# Output of a DFT surrogate (not calculations)

* Y4P3S (I4/mmm): ML-r2SCAN ratio of bulk to shear moduli (K/G) 1.39
* Ta9Fe2CuMo6 (P4/mmm): ML-r2SCAN ratio of bulk to shear moduli (K/G) 2.74
* Ba2RuN (P4/mmm): ML-r2SCAN+rVV10 ratio of bulk to shear moduli (K/G) 2.31
* AlPb3Cr4 (Pmmm): ML-r2SCAN ratio of bulk to shear moduli (K/G) 2.04
* Y35Mg5Ni4Hg12 (P312): ML-r2SCAN ratio of bulk to shear moduli (K/G) 2.13
* CaPdIn2 (Cmcm): ML-r2SCAN ratio of bulk to shear moduli (K/G) 2.27
* Ca3As2Te2 (C2/m): ML-r2SCAN ratio of bulk to shear moduli (K/G) 1.66
* HfNbC2 (R-3m): ML-r2SCAN ratio of bulk to shear moduli (K/G) 1.33
* SrCa2Ag2Sn2 (R-3m): ML-r2SCAN ratio of bulk to shear moduli (K/G) 1.44
* BaSrBi2O5 (Imm2): ML-r2SCAN+rVV10 ratio of bulk to shear moduli (K/G) 2.20
* HfMg4NbAu16 (Immm): ML-r2SCAN ratio of bulk to shear moduli (K/G) 3.88
* Cr2SnV3(PTe4)6 (P1): ML-r2SCAN+U ratio of bulk to shear moduli (K/G) 1.70
* DyY7O12 (I212121): ML-r2SCAN ratio of bulk to shear moduli (K/G) 2.25
* LaFeRuSi2 (I-4m2): ML-r2SCAN ratio of bulk to shear moduli (K/G) 1.73
* Zr3Al2N (P4_132): ML-r2SCAN ratio of bulk to shear moduli (K/G) 1.56
* Sc3WMn8 (P1): ML-r2SCAN ratio of bulk to shear moduli (K/G) 1.075
* YHf2Th2TaTe6 (P3m1): ML-r2SCAN ratio of bulk to shear moduli (K/G) 1.85
* Sr2Ag2In (C2/c): ML-r2SCAN ratio of bulk to shear moduli (K/G) 2.45
* MnFeNi2Ir4 (Cm): ML-r2SCAN ratio of bulk to shear moduli (K/G) 2.14
* VI2 (vanadium diiodide) (P-62c): ML-r2SCAN+U+rVV10 ratio of bulk to shear moduli (K/G) 1.78
* MgBa2O4 (Pmmn): ML-r2SCAN+U ratio of bulk to shear moduli (K/G) 1.98
* Ti2In2Cu2GeS8 (Cm): ML-r2SCAN ratio of bulk to shear moduli (K/G) 1.72
* V6GaIn (Pm-3): ML-r2SCAN ratio of bulk to shear moduli (K/G) 1.82
* Al8In4Te2Se9S4 (C2/m): ML-r2SCAN+rVV10 ratio of bulk to shear moduli (K/G) 1.73